Estimated by a model fitted to DFT

| formula | functional | remark | result |
|---|---|---|---|
| rock salt-type TiC(110)–Ga(010) interface | ML-r2SCAN+rVV10 | this method has passed no lab check, and failed one on pairs that react | work of interfacial separation per unit area 3.34 J/m^2 |
| NbO(110) on cubic CdS(110) | ML-r2SCAN+rVV10 | this method failed a lab check: work of separation | interface separation energy 1.31 J/m^2 |